Machine-learning estimates, not calculations

estimated r²SCAN+rVV10 run on P63/mmc Ti(10-10) on P63/mmc Zr2InN(0001) finished: work of separation (WoS) = 3.93 J/m²
estimated r²SCAN+rVV10 run on ZnGeP₂(101)/RuAs₂(001) finished: work of separation (WoS) = 1.58 J/m²